Estimates for ideal, clean interfaces

crystal  functional  remark  work of separation [J/m2]
tetragonal Sn(110)/cubic LaPb$_{3}$(110)  ML-estimated r2SCAN+rVV10  -  1.3
Fm-3m LaS(100) on Pm-3m Ba3SnO(100)  ML-estimated r2SCAN+rVV10  -  0.92
cubic Mo$_{3}$Ga(111)/InSe(0001) (P-6m2)  ML-estimated r2SCAN+rVV10  this method failed a lab check: work of separation  1.99
cubic VH$_{2}$(111)/tetragonal CoPt(100)  ML-estimated r2SCAN+rVV10  -  3.87
cubic CoAl(100)/cubic KCl(110)  ML-estimated r2SCAN+rVV10  this method failed a lab check: work of separation  0.77
cubic CoSi(111)/hexagonal SrPd$_{5}$(0001)  ML-estimated r2SCAN+rVV10  -  3.78
fcc Ac(111)/hexagonal Ta$_{2}$AlC(0001)  ML-estimated r2SCAN+rVV10  -  3.02
cubic MgPd(100)/cubic Cu$_{3}$NbSe$_{4}$(100)  ML-estimated r2SCAN+rVV10  this method failed a lab check: work of separation  1.4
Pm-3m TiIr3(110) on P-6m2 MoC(11-20)  ML-estimated r2SCAN+rVV10  -  5.09
Pnma PdSi(111) on P63/mmc Lu(10-11)  ML-estimated r2SCAN+rVV10  -  3.93
cubic CsBr(110)/tetragonal RbN$_{3}$(112)  ML-estimated r2SCAN+rVV10  -  0.44
bcc Na(110)/monoclinic ZrO$_{2}$(111)  ML-estimated r2SCAN+rVV10  this method failed a lab check: work of separation  0.67
hexagonal WC(10-10)/rhombohedral NaBiO$_{3}$(0001)  ML-estimated r2SCAN+rVV10  this method failed a lab check: work of separation  0.39
orthorhombic MoO$_{3}$(100)/tetragonal ZnGeP$_{2}$(100)  ML-estimated r2SCAN+rVV10  -  0.72
orthorhombic Y$_{3}$Ge$_{5}$(011)/orthorhombic RuAs$_{2}$(010)  ML-estimated r2SCAN+rVV10  this method failed a lab check: work of separation  1.87
fcc Au(111)/cubic Co$_{2}$MnSi(111)  ML-estimated r2SCAN+rVV10  -  3.17